Calculated results with some random noise added

Crystal	Symmetry	Case	Functional	Remark	Result
sapphire (Al2O3)	-	1NN complex of substitutional C on the Al site with a single Y atom replacing Al	approximate HSE06	the host may rearrange around C_Al–Y_Al(+3)	+3/+2 thermodynamic level (from VBM) 0.09 eV
monoclinic HfO2	P21/c	single Sr atom replacing Hf adjacent to a single Zr atom replacing Hf	approximate HSE06	-	transition level for 0/-1 relative to the VBM 1.15 eV
4H-SiC	P63mc	Sc on Si's site next to vanadium (V, which isn't a vacancy) on Si's site	approximate HSE06 hybrid DFT	-	(-1/-2) defect level above the top of the valence band 2.65 eV
bixbyite In2O3	Ia-3	1NN complex of Mo occupying one In site with a single Sn atom replacing In	approximate HSE06	at or just beyond a band edge in HSE06	transition level above valence band (+2/+1) 2.98 eV
HfZrO4	Pc	C_O substitution paired with Ti at a Hf site, an ordered alloy	approximate HSE06	some electrons of C_O–Ti_Hf(-3) may be the host's own	-2/-3 level relative to the VBM 4.42 eV
β-Ga2O3	-	Cl substituting for O beside Ca in place of one Ga atom	approximate HSE06	-	thermodynamic charge transition level (+1/0) from the valence band 0.45 eV
wurtzite AlN	P63mc	complex of the Li-on-Al substitution and Ge on the Al sublattice at nearest-neighbour separation	approximate HSE06	at or just beyond a band edge in HSE06	-1/-3 charge-state transition energy above the VBM 5.4 eV
fluorite CaF2	-	La at a site normally held by Ca in the first coordination shell of the Na-on-Ca substitution	approximate HSE06	-	transition level above valence band (0/-1) 9.36 eV